NiCd2 [Cmcm] | ML-r2SCAN | cohesive energy 2.3 eV/atom
Nb8O [I4/mmm] | ML-r2SCAN | cohesive energy 6.6 eV/atom
hexagonal Ni<sub>7</sub>Sn [P-6m2] | ML-r2SCAN | cohesive energy 4.5 eV/atom
rhombohedral Y<sub>3</sub>MgCu<sub>4</sub> [R-3m] | ML-r2SCAN | cohesive energy 3.9 eV/atom
trigonal MnGa<sub>3</sub>Fe<sub>3</sub>Ir<sub>2</sub>Pt<sub>3</sub> [P3m1] | ML-r2SCAN | cohesive energy 5.2 eV/atom
Sc4AsS3 [R-3c] | ML-r2SCAN | cohesive energy 5.5 eV/atom
orthorhombic Al<sub>3</sub>Cu<sub>5</sub>Ag<sub>10</sub>S<sub>3</sub>O<sub>9</sub> [Imm2] | ML-r2SCAN+rVV10 | cohesive energy 4.2 eV/atom
linarite (PbCu(SO<sub>4</sub>)(OH)<sub>2</sub>) | ML-r2SCAN+rVV10 | cohesive energy 4.2 eV/atom